Q: What does ML-r²SCAN+rVV10 give for tetragonal ZnSnAs2(110) on top of cubic Si(111)?
A: The interfacial dipole is -0.21 eV.

Q: What does ML-r²SCAN+rVV10 give for rhombohedral TlSbTe2(0001) on top of hexagonal MoTe2(0001)?
A: The interfacial dipole is -0.25 eV.

Task: estimate the ML-r²SCAN+rVV10 result for cubic Cs2PbCl6(110) on top of β-ZrMo2O8(001).
Answer: interfacial dipole -0.87 eV

Task: estimate the ML-r²SCAN+rVV10 result for monoclinic XeF4(10-2) on top of cubic PbTiO3(110).
Answer: interfacial dipole 1.75 eV

Task: estimate the ML-r²SCAN+rVV10 result for F-43m CdTe(110) on Fd-3m Si(100), fit 4.
Answer: interfacial dipole -0.44 eV

Q: What does ML-r²SCAN+rVV10 give for zinc-blende AlSb(110) on top of monoclinic Sc2Si2O7(110)?
A: The interfacial dipole is 0.86 eV.

Task: estimate the ML-r²SCAN+rVV10 result for cubic BeS(110) on top of rhombohedral Bi2Se3(0001).
Answer: interfacial dipole 0.01 eV

Q: What does ML-r²SCAN+rVV10 give for rhombohedral CaMgC2O6(10-11) on top of monoclinic ZrO2(110)?
A: The interfacial dipole is 0.03 eV.